Estimates, from a fitted model

# ML-estimated energy gap [eV]; ML-estimated elastic modulus E [GPa]; ML-estimated energy of formation [eV/atom]; ML-estimated point of fusion [kelvin]; ML-estimated highest phonon frequency ω_max [cm⁻¹]
GdFe9Si6S24F6, 1.58 56 -1.15 1193 660
K2ZrI6, 2.22 15.3 -1.37 897 200
FeAgI3O9, 2.29 57 -0.57 787 810
Zn2MoO5, 3.34 84 -1.88 1291 930
GeS0.4O0.6 [Pnma, #62], 1.95 59 -0.91 905 560
CaY2FeO5, 2.09 159 -3.21 2053 710
CsPbBr0.47Cl2.53, 2.84 22.5 -1.63 814 160
RbLu7S11, 2.21 76 -2.23 1959 350